Rough figures, taken from calculations and perturbed at random

diamond cubic Si (space group Fd-3m), Au on the Si sublattice with Al occupying one Si site as its nearest neighbour / approximate HSE06 / binding energy (positive if they attract) (Al_Si(-1) + Au_Si(+1) → Al_Si–Au_Si(0)): 0.6 eV
SiC, Sn in interstitial configuration with charge +2, 4H / approximate HSE06 / migration barrier (within the (0 0 1) plane): 3.84 eV
monoclinic HfO2, Ti on Hf's site next to interstitial N / approximate HSE06 (remark: Ti_Hf–N_i(+5) may not be converged; Ti_Hf–N_i can rearrange into a lower defect) / ε(+5/+3) above the valence band maximum: -0.03 eV
cubic BN, substitutional Be on the B site directly beside the Mg-on-B substitution / approximate HSE06 / neutral complex dissociation energy: 1.08 eV
α-quartz SiO2, Sn in place of one Si atom next to an extra, interstitial H atom / approximate HSE06 / transition level for +1/0 relative to the VBM: 4.09 eV
ZrSiO4 (space group I41/amd), N substituting for O / approximate HSE06 / 0/-1 level, VBM-referenced: 1.74 eV
wurtzite GaN, substitutional Mn on the Ga site and a single Ga interstitial on neighbouring sites / approximate HSE06 (remark: Mn_Ga–Ga_i(+1) has rearranged away from the named sites) / binding energy for all-neutral constituents: 3.62 eV
θ-Al2O3, F on O's site next to Hf on Al's site / approximate HSE06 / binding energy (positive if they attract) (between neutral defects): 0.88 eV
In2O3, Hf interstitial in the +4 charge state, bixbyite / approximate r2SCAN (remark: In r2SCAN a form with the displaced host atom further from the guest, or the host further rearranged, lies up to 0.9 eV below the lowest compact form) / migration energy (in all three dimensions): 1.45 eV
monoclinic ZrO2, Ga on Zr's site next to Nb on Zr's site / approximate HSE06 (remark: the host may rearrange around Ga_Zr–Nb_Zr(+2); the host may rearrange around Ga_Zr(+1)) / association energy for Ga_Zr(+1) + Nb_Zr(+1) → Ga_Zr–Nb_Zr(+2): 0.45 eV